| Compound | Space group | Case | Method | Result |
|---|---|---|---|---|
| BaCa5Cd2O8 | Cmmm | (010) surface | ML-r2SCAN meta-GGA | energy of sulfur adsorption with the regularized-restored SCAN (r²SCAN) functional 0.09 eV |
| Mg3Pd4Sn | I4/mmm, no. 139 | (001) surface plane | an ML model of the study of adsorption in HSE06+D4 (starting from r²SCAN+rVV10's structures) | ΔE_ads(CO) at the HSE06-D4 level -0.83 eV |
| Pr12Ba7F2 | C2/m | (001) surface | ML-RPBE | DFT-RPBE adsorption energy E_ads of C 2.24 eV |
| Zr2Au3Ga | Fmmm | (110) surface | ML-RPBE | DFT-RPBE adsorption energy E_ads of H -0.34 eV |
| C4Hf4Ti | I4/m, no. 87 | (001) surface plane | an ML model of the study of adsorption in HSE06+D4 (starting from r²SCAN's structures) | energy of adsorption of hydrogen from D4-corrected HSE06 -1.14 eV |
| Ir3Mo | Pm-3m, no. 221 | (110) surface plane | ML-r2SCAN meta-GGA | energy of nitrogen adsorption with the regularized-restored SCAN (r²SCAN) functional -1.05 eV |
| Tl3Ba2UTe6 | Pnma | (201) surface | an ML model of the study of adsorption in HSE06 (starting from r²SCAN+rVV10's structures) | HSE06 adsorption energy of CO -0.24 eV |
| Ir8MgSc3 | P3m1, no. 156 | (0001) surface plane | ML-RPBE | DFT-RPBE adsorption energy E_ads of H -0.58 eV |
| GaInO3 | P63/mmc, no. 194 | (10-10) surface plane | ML-RPBE | DFT-RPBE adsorption energy E_ads of H -0.32 eV |
| AlBiNi2O6 | P21/c, no. 14 | (011) surface plane | ML-RPBE | energy of adsorption of OOH (GGA-RPBE) 3.63 eV |
| Cu2Li2Se4Zr | I-42m, no. 121 | (001) surface plane | an ML model of the study of adsorption in HSE06 (starting from r²SCAN+rVV10's structures) | hybrid-DFT (HSE06) adsorption energy for *H 1.38 eV |
| Ni2Si3 | P4/nmm, no. 129 | (001) surface plane | an ML model of the study of adsorption in HSE06 (starting from r²SCAN's structures) | hybrid-DFT (HSE06) adsorption energy for *O -0.34 eV |